Formula  Symmetry  System  Method  Heat-capacity-weighted anharmonic phonon linewidth as a percentage of frequency
Ag3NiNbO5  P21  at 300 K  ML-r2SCAN+U  4.53
Zn₄CaO₅  P3m1, #156  at 300 K  ML-r2SCAN+U  1.38
Li3MgGe3Sb2S7  C2221  at 300 K  ML-r²SCAN  3.10
CaZn₂TeO₆  R3, #146  at 300 K  ML-r²SCAN  4.91
BaAcB₃O₇  Cmm2, #35  at 300 K  ML-r²SCAN  1.68
K₂AlTeSeBrF₆  Fm-3m, #225  at 300 K  ML-r2SCAN+rVV10  7.90
SrLa2Se4  I-42d  at 300 K  ML-r2SCAN+rVV10  1.40
Ba₂Cu₂P₂Te₂O₁₃  C2/c, #15  at 300 K  ML-r²SCAN  3.73